ML-HSE06 + spin-orbit coupling predicts that In0.75Ga0.25As0.5Sb0.5/In0.5625Al0.4375Sb on Al0.75Ga0.25Sb(001) has an estimated second layer's gap of 0.9 eV. ML-r2SCAN meta-GGA gives Ti$_5$MnCo$_4$ [P4/mmm, #123] a longitudinal sound speed of 6.5 km/s.